Surrogate-model predictions

Formula & Functional & Work of separation [J m-2] \\
\hline
FeCo (110)/Co$_2$MnSn (110) & ML-r2SCAN+rVV10 & 4.8 \\